Predictions of a model fitted to DFT for known or invented materials (not first-principles results):

[ML-r2SCAN+rVV10] PtO2F2 (Pbcm): VB1–VB2 splitting = 0.004 eV
[ML-r2SCAN] Mg2AcCsTe4 (R-3m): atomic volume = 38.8 A^3/atom
[ML-r2SCAN+rVV10 and r2SCAN] PtP2Te6 (C2): maximum g_33 over all directions = 62 mV m/N
[ML-r2SCAN] RuSc2Si2 (C2/m): ε_2 at 1.5 eV excluding the intraband (Drude) term = 19.8